Estimates, from a fitted model

ML-estimated thermal conductivity [W/(m K)]:
Zr0.98Re0.02Br3.1, 1.06
NdSe2, 3.15
RbSrTe2Br7, 0.364
BeAl1.95Cr0.05O4, 23.8
AlLaS2 (R-3m, rhombohedral), 9.2
Ni5HgSe, 18.3
CaMg1.94Zn0.06As2, 4.76
YPdTa, 15.2